Surrogate-model predictions

Calculations on a Ru(0001)/SbI$_3$(0001) junction with estimated r2SCAN+rVV10 (remark: this method failed a lab check: work of separation) yield a work per unit area to separate the interface into two free surfaces of 1.31 J m⁻². With estimated r2SCAN+rVV10, we obtain for a Ti$_3$AlC(100)/Pt$_2$Si$_3$(10$\bar{1}$0) junction a work per unit area to separate the interface into two free surfaces of 2.86 J m⁻². Calculations on a PdS$_2$(001)/NaMgF$_3$(010) junction with estimated r2SCAN+rVV10 yield a work per unit area to separate the interface into two free surfaces of 0.46 J m⁻². Calculations on a LaH$_2$(110)/MoC(10$\bar{1}$0) junction with estimated r2SCAN+rVV10 yield a work per unit area to separate the interface into two free surfaces of 2.26 J m⁻². With estimated r2SCAN+rVV10, we obtain for a CaAg(001)/Sb$_2$Te$_2$Se(0001) junction (remark: this method failed a lab check: work of separation) a work per unit area to separate the interface into two free surfaces of 1.35 J m⁻². Calculations on Fm-3m LiBr(100) on Im-3 IrP3(100) with estimated r2SCAN+rVV10 yield a work per unit area to separate the interface into two free surfaces of 0.3 J m⁻². With estimated r2SCAN+rVV10, we obtain for a HoRh(100)/ZnF$_2$(100) junction (remark: this method failed a lab check: work of separation) a work per unit area to separate the interface into two free surfaces of 2.29 J m⁻². With estimated r2SCAN+rVV10, we obtain for a V$_8$N(100)/trigonal La$_2$O$_3$(01$\bar{1}$1) junction (remark: this method failed a lab check: work of separation) a work per unit area to separate the interface into two free surfaces of 1.69 J m⁻². Calculations on C2/m NbAs2(001) on I4/m Hf5Te4(110) with estimated r2SCAN+rVV10 yield a work per unit area to separate the interface into two free surfaces of 1.62 J m⁻². With estimated r2SCAN+rVV10, we obtain for P-3m1 TiS2(0001) on Fm-3m CdF2(111) a work per unit area to separate the interface into two free surfaces of 0.3 J m⁻². With estimated r2SCAN+rVV10, we obtain for a Zr$_3$Al$_3$C$_5$(0001)/RbBr(100) junction (remark: this method failed a lab check: work of separation) a work per unit area to separate the interface into two free surfaces of 0.36 J m⁻². With estimated r2SCAN+rVV10, we obtain for Fe(110) on WSi2(110) (molybdenum disilicide structure) (remark: this method has passed no lab check, and failed one on pairs that react) a reversible work per unit area to separate the interface into two free surfaces of 4.62 J m⁻². With estimated r2SCAN+rVV10, we obtain for a Mo$_3$Si(110)/TiAlN$_2$(110) [rock salt (100)] junction a work per unit area to separate the interface into two free surfaces of 2.68 J m⁻². Calculations on a Bi(0001)/RbF(100) junction with estimated r2SCAN+rVV10 (remark: this method failed a lab check: work of separation) yield a work per unit area to separate the interface into two free surfaces of 0.19 J m⁻². With estimated r2SCAN+rVV10, we obtain for a PrPt$_2$(111)/Fe(110) junction a work per unit area to separate the interface into two free surfaces of 3.66 J m⁻². With estimated r2SCAN+rVV10, we obtain for a tetragonal MoO$_2$(001)/ScB$_2$(10$\bar{1}$1) junction a work per unit area to separate the interface into two free surfaces of 2.6 J m⁻². Calculations on the interface between Sn(100) and SrMoO$_3$(110) with estimated r2SCAN+rVV10 (remark: this method has passed no lab check, and failed one on pairs that react) yield a reversible work per unit area to separate the interface into two free surfaces of 1.04 J m⁻². Calculations on Pbcn FeAl3Si2(110) on R-3m RbLaS2(10-14) with estimated r2SCAN+rVV10 (remark: this method failed a lab check: work of separation) yield a work per unit area to separate the interface into two free surfaces of 0.82 J m⁻². With estimated r2SCAN+rVV10, we obtain for a LaRh$_2$(100)/ZrTe(11$\bar{2}$0) junction a work per unit area to separate the interface into two free surfaces of 2.6 J m⁻². With estimated r2SCAN+rVV10, we obtain for a Pt$_3$Ge$_2$(100)/ZrMo$_2$O$_8$(20$\bar{1}$) junction (remark: this method failed a lab check: work of separation) a work per unit area to separate the interface into two free surfaces of 0.93 J m⁻². Calculations on Al(001) on LiTaO3(10−10) (lithium niobate structure) with estimated r2SCAN+rVV10 (remark: this method failed a lab check: a work of adhesion's change between two substrates) yield a reversible work per unit area to separate the interface into two free surfaces of 1.09 J m⁻². With estimated r2SCAN+rVV10, we obtain for a SnSe(100) [Pnma]/Te$_2$O$_5$(10$\bar{1}$) junction a work per unit area to separate the interface into two free surfaces of 0.7 J m⁻². Calculations on the interface between Ce(111) and Ta$_2$C(0001) with estimated r2SCAN+rVV10 (remark: this method has passed no lab check, and failed one on pairs that react) yield a reversible work per unit area to separate the interface into two free surfaces of 3.61 J m⁻². Calculations on a NdMg$_2$(100)/ZrTe$_3$(001) junction with estimated r2SCAN+rVV10 yield a work per unit area to separate the interface into two free surfaces of 1.59 J m⁻². Calculations on P63/mmc Os(0001) on P-43m Cu3NbS4(110) with estimated r2SCAN+rVV10 (remark: this method failed a lab check: work of separation) yield a work per unit area to separate the interface into two free surfaces of 1.66 J m⁻². With estimated r2SCAN+rVV10, we obtain for a TiRu(111)/HoTl(100) junction a work per unit area to separate the interface into two free surfaces of 3.96 J m⁻². With estimated r2SCAN+rVV10, we obtain for R-3c AlF3(11-20) on I-42d CdSnAs2(110) a work per unit area to separate the interface into two free surfaces of 0.37 J m⁻². With estimated r2SCAN+rVV10, we obtain for P6/mmm ThNi2(10-11) on Pm-3m HfRu(111) a work per unit area to separate the interface into two free surfaces of 4.08 J m⁻². With estimated r2SCAN+rVV10, we obtain for V(110) on C(110) (diamond structure) (remark: this method failed its lab check) a reversible work per unit area to separate the interface into two free surfaces of 7.2 J m⁻². With estimated r2SCAN+rVV10, we obtain for a SnSe$_2$(0001)/MgGeP$_2$(110) junction a work per unit area to separate the interface into two free surfaces of 0.26 J m⁻². Calculations on a MnGa(001)/HfRu(100) junction with estimated r2SCAN+rVV10 yield a work per unit area to separate the interface into two free surfaces of 4.34 J m⁻². With estimated r2SCAN+rVV10, we obtain for a tetragonal BaTiO$_3$(100)/LaOF(100) junction a work per unit area to separate the interface into two free surfaces of 2.04 J m⁻².